{"compound": "MgTiTaO6", "space_group": "P-3", "method": "ML-DFT (r2SCAN)", "elastic constant C44 [GPa]": 57.7}
{"compound": "tetragonal Lu2Sc3S5", "space_group": "P4/nmm", "method": "ML-r²SCAN+rVV10", "elastic constant C44 [GPa]": 36.7}
{"compound": "monoclinic Y2Cl3", "space_group": "C2/m", "method": "ML-DFT (r2SCAN)", "elastic constant C44 [GPa]": 21.4}
{"compound": "tetragonal CdGa3Cu2Sb3", "space_group": "I4/mmm", "method": "ML-DFT (r2SCAN)", "elastic constant C44 [GPa]": 11.7}
{"compound": "hexagonal Y5Ga3", "space_group": "P6_3/mcm", "method": "ML-DFT (r2SCAN)", "elastic constant C44 [GPa]": 33.8}
{"compound": "hexagonal Mg4GeN3", "space_group": "P6_3/mmc", "method": "ML-DFT (r2SCAN)", "elastic constant C44 [GPa]": 52.9}
{"compound": "TlOCl", "space_group": "P4/nmm", "method": "ML-r²SCAN+rVV10", "elastic constant C44 [GPa]": 14.6}
{"compound": "orthorhombic Ga3Fe2Si2RuAu", "space_group": "Pmm2", "method": "ML-DFT (r2SCAN)", "elastic constant C44 [GPa]": 62.0}
{"compound": "tetragonal VMnIr2", "space_group": "P4/mmm", "method": "ML-DFT (r2SCAN)", "elastic constant C44 [GPa]": 172.9}
{"compound": "monoclinic CsKCrO4", "space_group": "P2_1/c", "method": "ML-DFT (r2SCAN)", "elastic constant C44 [GPa]": 11.6}
{"compound": "cubic FeMg16Al12", "space_group": "I-43m", "method": "ML-DFT (r2SCAN)", "elastic constant C44 [GPa]": 28.8}
{"compound": "monoclinic Sr2Mo6O13", "space_group": "C2/m", "method": "ML-r²SCAN+U", "elastic constant C44 [GPa]": 58.6}
{"compound": "Sc4Sr2AgSn", "space_group": "R-3m", "method": "ML-DFT (r2SCAN)", "elastic constant C44 [GPa]": 23.3}
{"compound": "LaYPd2", "space_group": "P4/mmm", "method": "ML-DFT (r2SCAN)", "elastic constant C44 [GPa]": 19.9}
{"compound": "Zr2Zn4CrSn6Mo7", "space_group": "Cmmm", "method": "ML-DFT (r2SCAN)", "elastic constant C44 [GPa]": 69.8}
{"compound": "triclinic Y28Mg8In5SnRu14Pt7", "space_group": "P1", "method": "ML-DFT (r2SCAN)", "elastic constant C44 [GPa]": 39.8}